Estimated by a model fitted to DFT

ML-HSE06 gives P at a site normally held by Si paired with Ga occupying one N site at nearest-neighbour distance in β-Si3N4 [P63/m] (remark: shallow levels aren't counted) a CBM-referenced depth of ε(+1/0) of 2.69 eV.